Estimated by a model fitted to DFT

* Lu(101̄0)/Ag₂BaSnSe₄(010): surrogate r²SCAN+rVV10 (remark: this method failed a lab check: work of separation) work of separation W_sep 2.32 J/m²
* SrAg₅(0001)/hexagonal MoS₂(0001): surrogate r²SCAN+rVV10 (remark: this method failed a lab check: work of separation) work of separation W_sep 0.93 J/m²
* ScPt₃(111)/Hf₃Al₃C₅(0001): surrogate r²SCAN+rVV10 work of separation W_sep 4.28 J/m²
* Mg₃Sb₂(0001)/BaTe₃(101): surrogate r²SCAN+rVV10 work of separation W_sep 0.8 J/m²
* Sn(110)/AgGaTe₂(110): surrogate r²SCAN+rVV10 (remark: this method failed a lab check: work of separation) work of separation W_sep 0.68 J/m²
* IrGe₄(0001)/LaZn₅(0001): surrogate r²SCAN+rVV10 work of separation W_sep 2.41 J/m²
* CrB₄(101)/Ca(100): surrogate r²SCAN+rVV10 work of separation W_sep 2.66 J/m²
* Cu₃Au(110)/NdRhO₃(100): surrogate r²SCAN+rVV10 (remark: this method failed a lab check: work of separation) work of separation W_sep 2.36 J/m²
* Pd₅B₂(100)/SrSn₂As₂(0001): surrogate r²SCAN+rVV10 work of separation W_sep 1.79 J/m²
* Pnma LaLuO3(100) on Ibam SiS2(110): surrogate r²SCAN+rVV10 work of separation W_sep 0.3 J/m²
* Pm-3m AuZn(100) on R-3m KLuS2(10-11): surrogate r²SCAN+rVV10 (remark: this method failed a lab check: work of separation) work of separation W_sep 0.61 J/m²
* Nb₃Au(110)/ZrPtGe(100): surrogate r²SCAN+rVV10 work of separation W_sep 4.25 J/m²
* Zr₅Al₃C(101̄0)/Ag(100): surrogate r²SCAN+rVV10 work of separation W_sep 2.82 J/m²
* interface between Pt₃Sn(111) and B-type pentoxide-type Nb₂O₅(110): surrogate r²SCAN+rVV10 (remark: this method failed a lab check: a work of adhesion's change between two substrates) work of separation W_sep 0.95 J/m²
* Pa-3 PdAs2(110) on I-42d CdSnP2(110): surrogate r²SCAN+rVV10 (remark: this method failed a lab check: work of separation) work of separation W_sep 1.33 J/m²
* Zr₅Te₆(112̄0)/ZrTe₂(0001): surrogate r²SCAN+rVV10 work of separation W_sep 0.69 J/m²
* MgSiN₂(010)/K₃AuO(100): surrogate r²SCAN+rVV10 work of separation W_sep 0.71 J/m²
* interface between Sb(0001) and β-NaFeO2-type LiGaO₂(100): surrogate r²SCAN+rVV10 (remark: this method failed a lab check: a work of adhesion's change between two substrates) work of separation W_sep 0.73 J/m²
* P6/mmm ZrB2(0001) on P-3m1 CaCd2As2(0001): surrogate r²SCAN+rVV10 (remark: this method failed a lab check: work of separation) work of separation W_sep 2.29 J/m²
* PdSe₂(001)/NdB₃O₆(101̄): surrogate r²SCAN+rVV10 work of separation W_sep 0.35 J/m²
* P-4m2 Ga2AsP(100) [zincblende (110)] on Pnma NdGaO3(100): surrogate r²SCAN+rVV10 work of separation W_sep 1.51 J/m²
* SrWO₄(001)/K₂MgH₄(001): surrogate r²SCAN+rVV10 work of separation W_sep 0.47 J/m²
* ScPd₃(100)/BaSnO₃(100): surrogate r²SCAN+rVV10 (remark: this method failed a lab check: work of separation) work of separation W_sep 2.76 J/m²
* MgAu(111)/AlF₃(0001): surrogate r²SCAN+rVV10 (remark: this method failed a lab check: work of separation) work of separation W_sep 1.23 J/m²
* Ru(0001) on C(001) (diamond structure): surrogate r²SCAN+rVV10 (remark: this method failed its lab check) work of separation W_sep 3.98 J/m²
* interface between Sn(100) and ζ-Fe2N-type V₂C(110): surrogate r²SCAN+rVV10 (remark: this method has passed no lab check, and failed one on pairs that react) work of separation W_sep 2.73 J/m²
* TiO(201̄)/Nb(100): surrogate r²SCAN+rVV10 work of separation W_sep 2.92 J/m²
* Ti₅Te₄(110)/CaGeN₂(100): surrogate r²SCAN+rVV10 (remark: this method failed a lab check: work of separation) work of separation W_sep 2.02 J/m²
* PaIr₃(111)/ε-GaSe(0001): surrogate r²SCAN+rVV10 (remark: this method failed a lab check: work of separation) work of separation W_sep 1.04 J/m²
* YSi(111)/LaRh(010): surrogate r²SCAN+rVV10 work of separation W_sep 1.7 J/m²
* Au(110)/Ba₂PCl(0001): surrogate r²SCAN+rVV10 (remark: this method failed a lab check: work of separation) work of separation W_sep 0.65 J/m²
* TiGa₃(101)/Cs₂PtCl₆(110): surrogate r²SCAN+rVV10 (remark: this method failed a lab check: work of separation) work of separation W_sep 0.96 J/m²